Formula, Symmetry, Case, Theory, Remark, Result
Gd2O2Te, I4/mmm, -, ML-r2SCAN, -, static dielectric constant κ 24.5
YZn, Pm-3m, -, ML-r2SCAN, -, rigidity modulus 38.9 GPa
Cu2Hg2O5, I41/a, "interstitial O, in the growth that favours it most", ML-r2SCAN with HSE06 band edges, further charges may be stable, formation energy with the Fermi level at midgap 1.83 eV
"Ti3Be/amorphous Al2O3 stack, interfacial oxygen 4.5 nm⁻²", -, -, ML-r2SCAN, a learned potential made the glass; this method failed a lab check, effective work function of the metal on the dielectric 3.72 eV
TiC2(21-30) surface, P6/mmm, -, ML-RPBE, -, RPBE adsorption energy of OH -1.00 eV
"β-Al1.5In0.25Ga0.25O3/β-In0.5Al0.5GaO3, strained to β-Ga2O3 (−201)", -, -, an ML model of a dielectric-dependent hybrid with spin–orbit coupling, this method failed a lab check, band offset VBM(β-Al1.5In0.25Ga0.25O3) − VBM(β-Al0.5In0.5GaO3) -0.61 eV
Ca2Zn4BiGa3, P-4m2, -, ML-r2SCAN, -, E_f -0.35 eV/atom
Cs2LiInO3(210) surface, P213, -, ML-r2SCAN, -, E_surf 0.48 J m⁻²
Mg3O(SO4)2, P21/m, -, ML-r2SCAN, -, effective mass (holes) 6.2 m0
InP/ZnSe0.375Te0.625 on InP(001), -, -, ML-HSE06 with spin–orbit coupling, this method failed a lab check, band offset CBM(ZnSe0.375Te0.625) − CBM(InP) 0.70 eV
"Ga0.5625Al0.4375Sb/InP, strained to In0.875Al0.125As (001)", -, -, ML-HSE06 with spin–orbit coupling, this method failed a lab check, band offset VBM(Al0.4375Ga0.5625Sb) − VBM(InP) 0.81 eV
ordered Al1.75In0.25O3(2-1-13) surface, R-3, -, ML-r2SCAN, -, E_surf 1.80 J m⁻²